Learned estimates of DFT results for materials that may not exist (not calculations).

KNbO3/Sr0.5Pb0.5Hf0.5Ti0.5O3 on NdScO3(001) by an ML model of a dielectric-dependent hybrid with spin–orbit coupling (remark: this method failed a lab check) → conduction band discontinuity ΔE_c (positive if higher in the second layer) 1.4 eV
CaSnO3/LaAl0.25Sc0.75O3 heterostructure (substrate: KTaO3(001)) by an ML model of a dielectric-dependent hybrid with spin–orbit coupling (remark: this method failed a lab check) → conduction band discontinuity ΔE_c (positive if higher in the second layer) 2.3 eV
β-(Al0.375Ga0.625)2O3/β-Al0.75In0.5Ga0.75O3 heterostructure (substrate: β-Ga2O3(001)) by an ML model of a dielectric-dependent hybrid with spin–orbit coupling (remark: this method failed a lab check) → conduction band discontinuity ΔE_c (positive if higher in the second layer) -0.6 eV
β-AlIn0.5Ga0.5O3/β-AlGaO3 heterostructure (substrate: β-Al1.25In0.25Ga0.5O3(010)) by an ML model of a dielectric-dependent hybrid with spin–orbit coupling (remark: this method failed a lab check) → conduction band discontinuity ΔE_c (positive if higher in the second layer) 1.2 eV
SrSnO3/KTa0.75Nb0.25O3 heterostructure (substrate: KNbO3(001)) by an ML model of a dielectric-dependent hybrid with spin–orbit coupling (remark: this method failed a lab check) → conduction band discontinuity ΔE_c (positive if higher in the second layer) -0.5 eV
β-(Al0.375Ga0.625)2O3/β-Al0.25In0.5Ga1.25O3 heterostructure (substrate: β-In0.25Ga1.75O3(001)) by an ML model of a dielectric-dependent hybrid with spin–orbit coupling (remark: this method failed a lab check) → conduction band discontinuity ΔE_c (positive if higher in the second layer) -0.7 eV
Sr0.5Pb0.5HfO3/Ba0.5Ca0.5HfO3 heterostructure (substrate: PbSnO3(001)) by an ML model of a dielectric-dependent hybrid with spin–orbit coupling (remark: this method failed a lab check) → conduction band discontinuity ΔE_c (positive if higher in the second layer) 0.6 eV
Sr0.5Ca0.5SnO3/NaTaO3 heterostructure (substrate: KTaS3(001)) by an ML model of a dielectric-dependent hybrid with spin–orbit coupling (remark: this method failed a lab check) → conduction band discontinuity ΔE_c (positive if higher in the second layer) -0.1 eV
YSc0.75In0.25O3/BaSnO3 heterostructure (substrate: LaScO3(001)) by an ML model of a dielectric-dependent hybrid with spin–orbit coupling (remark: this method failed a lab check) → conduction band discontinuity ΔE_c (positive if higher in the second layer) -3.6 eV
YAl0.5Sc0.5O3/K0.5Na0.5NbO3 heterostructure (substrate: YAl0.5Sc0.5O3(001)) by an ML model of a dielectric-dependent hybrid with spin–orbit coupling (remark: this method failed a lab check) → conduction band discontinuity ΔE_c (positive if higher in the second layer) -3.6 eV
La0.5Bi0.5Al0.25Sc0.75O3/Ba0.5Sr0.5TiO3 heterostructure (substrate: NaNbO3(001)) by an ML model of a dielectric-dependent hybrid with spin–orbit coupling (remark: this method failed a lab check) → conduction band discontinuity ΔE_c (positive if higher in the second layer) -1.1 eV
AgNbO3/PbSnO3 heterostructure (substrate: SrHf0.25Ti0.75O3(001)) by an ML model of a dielectric-dependent hybrid with spin–orbit coupling (remark: this method failed a lab check) → conduction band discontinuity ΔE_c (positive if higher in the second layer) 0.7 eV
β-Al1.25Ga0.75O3/β-Al1.5In0.25Ga0.25O3 on β-AlIn0.5Ga0.5O3(010) by an ML model of a dielectric-dependent hybrid with spin–orbit coupling (remark: this method failed a lab check) → conduction band discontinuity ΔE_c (positive if higher in the second layer) -0.3 eV
PbSnO3/KNbO3 heterostructure (substrate: LaScO3(001)) by an ML model of a dielectric-dependent hybrid with spin–orbit coupling (remark: this method failed a lab check) → conduction band discontinuity ΔE_c (positive if higher in the second layer) -0.6 eV
β-Bi0.75In0.25GaO3/β-Al1.25In0.5Ga0.25O3 on β-Al0.5Ga1.5O3(001) by an ML model of a dielectric-dependent hybrid with spin–orbit coupling (remark: this method failed a lab check) → conduction band discontinuity ΔE_c (positive if higher in the second layer) 0.7 eV
Ba0.5Pb0.5SnO3/Ca0.5Pb0.5SnO3 on Ba0.5Pb0.5SnO3(001) by an ML model of a dielectric-dependent hybrid with spin–orbit coupling (remark: this method failed a lab check) → conduction band discontinuity ΔE_c (positive if higher in the second layer) 0.8 eV
Ba0.5Pb0.5Zr0.5Ti0.5O3/LaLuO3 heterostructure (substrate: BaSn0.5Ti0.5O3(001)) by an ML model of a dielectric-dependent hybrid with spin–orbit coupling (remark: this method failed a lab check) → conduction band discontinuity ΔE_c (positive if higher in the second layer) 3.0 eV
La0.5Bi0.5Al0.75Sc0.25O3/SrZrO3 heterostructure (substrate: PbSnO3(001)) by an ML model of a dielectric-dependent hybrid with spin–orbit coupling (remark: this method failed a lab check) → conduction band discontinuity ΔE_c (positive if higher in the second layer) 1.1 eV
SrGeO3/KNbO3 on LaAl0.5Y0.5O3(001) by an ML model of a dielectric-dependent hybrid with spin–orbit coupling (remark: this method failed a lab check) → conduction band discontinuity ΔE_c (positive if higher in the second layer) 0.6 eV
β-(In0.25Ga0.75)2O3/β-(In0.125Ga0.875)2O3 heterostructure (substrate: β-Ga2O3(010)) by an ML model of a dielectric-dependent hybrid with spin–orbit coupling (remark: this method failed a lab check) → conduction band discontinuity ΔE_c (positive if higher in the second layer) 0.3 eV
β-Al1.25In0.25Ga0.5O3/β-(Al0.125Ga0.875)2O3 heterostructure (substrate: β-Al0.5In0.25Ga1.25O3(−201)) by an ML model of a dielectric-dependent hybrid with spin–orbit coupling (remark: this method failed a lab check) → conduction band discontinuity ΔE_c (positive if higher in the second layer) -0.6 eV
PbTi0.25Ge0.75O3/Ca0.5Pb0.5SnO3 heterostructure (substrate: Sr0.5Pb0.5SnO3(001)) by an ML model of a dielectric-dependent hybrid with spin–orbit coupling (remark: this method failed a lab check) → conduction band discontinuity ΔE_c (positive if higher in the second layer) 0.6 eV
Ba0.5Sr0.5HfO3/PbTiO3 heterostructure (substrate: SrHf0.25Ti0.75O3(001)) by an ML model of a dielectric-dependent hybrid with spin–orbit coupling (remark: this method failed a lab check) → conduction band discontinuity ΔE_c (positive if higher in the second layer) -2.1 eV
KTaO3/LaLuO3 heterostructure (substrate: LaSc0.5In0.5O3(001)) by an ML model of a dielectric-dependent hybrid with spin–orbit coupling (remark: this method failed a lab check) → conduction band discontinuity ΔE_c (positive if higher in the second layer) 3.3 eV
β-Al0.75In0.5Ga0.75O3/β-Ga2O3 heterostructure (substrate: β-AlGaO3(001)) by an ML model of a dielectric-dependent hybrid with spin–orbit coupling (remark: this method failed a lab check) → conduction band discontinuity ΔE_c (positive if higher in the second layer) 0.0 eV
β-(In0.25Ga0.75)2O3/β-Al0.25In0.25Ga1.5O3 heterostructure (substrate: β-Al1.25In0.5Ga0.25O3(010)) by an ML model of a dielectric-dependent hybrid with spin–orbit coupling (remark: this method failed a lab check) → conduction band discontinuity ΔE_c (positive if higher in the second layer) 0.5 eV
Sr0.5Ca0.5Zr0.25Ti0.75O3/KTa0.5Sb0.5O3 heterostructure (substrate: GdScO3(001)) by an ML model of a dielectric-dependent hybrid with spin–orbit coupling (remark: this method failed a lab check) → conduction band discontinuity ΔE_c (positive if higher in the second layer) 0.7 eV
SrSnO3/SrTiO3 on AgSbO3(001) by an ML model of a dielectric-dependent hybrid with spin–orbit coupling (remark: this method failed a lab check) → conduction band discontinuity ΔE_c (positive if higher in the second layer) -0.2 eV
β-Al1.5Ga0.5O3/β-Al0.5In0.5GaO3 on β-Al1.25Ga0.75O3(010) by an ML model of a dielectric-dependent hybrid with spin–orbit coupling (remark: this method failed a lab check) → conduction band discontinuity ΔE_c (positive if higher in the second layer) -1.8 eV
LaGa0.25Sc0.75O3/KTaO3 heterostructure (substrate: PbSnO3(001)) by an ML model of a dielectric-dependent hybrid with spin–orbit coupling (remark: this method failed a lab check) → conduction band discontinuity ΔE_c (positive if higher in the second layer) -2.6 eV
β-Al1.25In0.25Ga0.5O3/β-AlIn0.5Ga0.5O3 heterostructure (substrate: β-Ga2O3(010)) by an ML model of a dielectric-dependent hybrid with spin–orbit coupling (remark: this method failed a lab check) → conduction band discontinuity ΔE_c (positive if higher in the second layer) -0.7 eV
β-AlGaO3/β-Al1.5In0.25Ga0.25O3 heterostructure (substrate: β-In0.25Ga1.75O3(−201)) by an ML model of a dielectric-dependent hybrid with spin–orbit coupling (remark: this method failed a lab check) → conduction band discontinuity ΔE_c (positive if higher in the second layer) 0.2 eV